Calculated results with some random noise added

With approximate HSE06, we obtain for a complex of O at a N site and O replacing a N atom in β-Si3N4 (remark: the host may rearrange around O_N–O_N(-2); the host may rearrange around O_N(-1)) a binding energy (positive if they attract) (O_N(-1) + O_N(-1) → O_N–O_N(-2)) of 0.5 eV.
Calculations on the As_Si-Pt_Si complex in silicon with approximate HSE06 yield a binding energy of the 0 complex of 0.7 eV.
Calculations on In substituting for Ga and N substituting for O side by side in β-Ga2O3 with approximate HSE06 yield a binding energy of the complex formed via In_Ga(0) + N_O(+1) → In_Ga–N_O(+1) of -0.33 eV.
Calculations on substitutional phosphorus on the germanium sublattice next to antimony substituting for silicon in zinc-blende SiGe in F-43m (an ordered alloy) with approximate HSE06 (remark: P_Ge–Sb_Si(+2) can rearrange into a lower defect) yield a defect-pair binding energy for P_Ge(+1) + Sb_Si(+1) → P_Ge–Sb_Si(+2) of 0.2 eV.
Calculations on a single O interstitial immediately neighbouring a single Si atom replacing Ge in diamond-cubic Ge in Fd-3m with approximate HSE06 yield a binding energy with the Fermi level at the conduction band's bottom of 1.2 eV.
With approximate HSE06, we obtain for Cl replacing a C atom beside Be in place of one Si atom in 4H-SiC a binding energy for all-neutral constituents of 6.82 eV.
Calculations on the O monovacancy adjacent to one N atom in place of a host O atom in anatase TiO2 with approximate HSE06 (remark: N_O–v_O(+1) is lower with its parts further apart; a level of N_O–v_O may be missing) yield a binding energy with pair and constituents neutral of 1.86 eV.
Calculations on aluminum in place of one silicon atom next to a Ga_Si substitution in alpha-quartz SiO2 in P3221 with approximate HSE06 (remark: the host may rearrange around Al_Si–Ga_Si(+1)) yield a complex binding energy, Al_Si(+1) + Ga_Si(0) → Al_Si–Ga_Si(+1) of 1.17 eV.
With approximate HSE06, we obtain for a missing sulfur atom beside tungsten replacing a molybdenum atom in molybdenite (MoS2) in P63/mmc an energy released by the reaction W_Mo(0) + v_S(0) → W_Mo–v_S(0) of -0.07 eV.
Calculations on the S_As-Si_Ga pair in CuAu-type InGaAs2 (an ordered alloy) with approximate HSE06 yield a binding energy evaluated at mid-gap of -0.39 eV.
With approximate HSE06, we obtain for a single C atom replacing Ga paired with interstitial N at nearest-neighbour distance in wurtzite GaN a binding energy when E_F lies at the conduction band's bottom of 3.6 eV.
With approximate HSE06, we obtain for the F interstitial immediately neighbouring Ca substituting for Hf in monoclinic HfO2 (remark: Ca_Hf–F_i can rearrange into a lower defect; F_i can rearrange into a lower defect) a complex binding energy with E_F at the conduction band's bottom of -0.3 eV.
With approximate HSE06, we obtain for a single Sr atom replacing Hf immediately neighbouring substitutional N on the O site in Hf0.5Zr0.5O2 in hafnia's polar orthorhombic form, with Hf and Zr in alternate (001) planes (remark: the host may rearrange around N_O–Sr_Hf(+6); N_O–Sr_Hf(+6) may not be converged; the host may rearrange around N_O(+7); N_O(+7) may not be converged; the host may rearrange around Sr_Hf(+2)) a complex binding energy with E_F at the host's own trapped hole's level of 0.12 eV.
With approximate HSE06, we obtain for a complex of a Nb atom occupying a Zr site and a F_i interstitial in m-ZrO2 (remark: Nb_Zr–F_i(+2) can rearrange into a lower defect; Nb_Zr–F_i(+2) is lower with its parts further apart; Nb_Zr–F_i can rearrange into a lower defect; the host may rearrange around Nb_Zr–F_i(+2); F_i(+1) can rearrange into a lower defect; F_i can rearrange into a lower defect) a binding energy (positive if they attract) (Nb_Zr(+1) + F_i(+1) → Nb_Zr–F_i(+2)) of -0.13 eV.
With approximate HSE06, we obtain for substitutional N on the O site paired with the Ge-on-Al substitution at nearest-neighbour distance in α-Al2O3 a binding energy (positive if they attract) (Fermi level at mid-gap) of 1.58 eV.
Calculations on the V_Ca-V_F complex in CaF2 in Fm-3m with approximate HSE06 yield a pair binding energy for a Fermi level at mid-gap of 1.52 eV.